* Hf₃MgTiGe₆W (space group R3̄m): ML-r2SCAN cohesive energy E<sub>c</sub> 5.2 eV atom⁻¹
* Hf<sub>2</sub>Ta<sub>2</sub>Rh (space group P-62m, hexagonal): ML-r2SCAN cohesive energy E<sub>c</sub> 7.1 eV atom⁻¹